tetragonal Na₂CaP₄Ru₂Rh₂ (I4/mmm, #139)
functional: ML-DFT (r2SCAN)
predicted electronic band gap: 0.00 eV

amorphous silica–zirconium monosilicide interface
functional: ML-DFT (r2SCAN)
remark: a learned potential made the glass
ideal work of separation with unrelaxed surfaces: 1.34 J/m²

monoclinic BaLaNaS₃ (C2/m, #12)
functional: ML-DFT (r2SCAN)
electron band mass: 0.54 m₀

ScSn₂–c-BN (001) interface
functional: ML-r²SCAN with HSE06 band edges
remark: this method failed a lab check
electron injection barrier: 3.02 eV

(103) tetragonal Eu₂H₂BrCl surface (P4mm, #99)
functional: ML-DFT (r2SCAN)
valence band maximum below the vacuum level: 2.42 eV

Fm-3m Pt(100) on P63mc CdS(10-10)
functional: ML-r²SCAN+rVV10
remark: this method failed a lab check
work of interfacial separation: 1.96 J/m²

triclinic C₁₀H₈N₈ (P1̄, #2), V_N
functional: ML-r²SCAN with HSE06 band edges
remark: further charges may be stable
(0/-) thermodynamic transition level above the valence band edge: 3.16 eV

Ca3V2O7 (C2/c)
functional: ML-hybrid DFT (HSE06)
optical permittivity ε_opt: 4.80

triclinic W₅O₉ (P1, #1)
functional: ML-r²SCAN+U
hole eff. mass: 3.8 m₀

Cr3Ga on Ge(001)
functional: ML-DFT (r2SCAN)
specific interface energy γ_i: 1.57 J/m²

amorphous Pb71Nb20Ta9 oxide
functional: ML-r²SCAN+rVV10
remark: a learned potential made the glass
Young's modulus (Y): 35.5 GPa

tetragonal Cu₆HgMnO₈ (P4/mmm, #123)
functional: ML-r²SCAN+U
compression modulus: 145 GPa

triclinic Tl₂LiAlF₆ (P1, #1)
functional: ML-DFT (r2SCAN)
shear modulus of elasticity: 14.8 GPa

GdB6 on Si(111), with segregated Ag
functional: ML-r²SCAN with HSE06 band edges
remark: this method failed a lab check; 4f levels left out
electron injection barrier: 0.46 eV

monoclinic Pd₅Zn (P2₁/m, #11)
functional: ML-DFT (r2SCAN)
ΔE_f: -0.22 eV/atom

a-SiO₂-In₂O₃-SnO₂ (32.3 mol% SnO₂ and 19.8 mol% In₂O₃, balance SiO₂)
functional: ML-r²SCAN+rVV10
remark: a learned potential made the glass
Young's modulus (Y): 91 GPa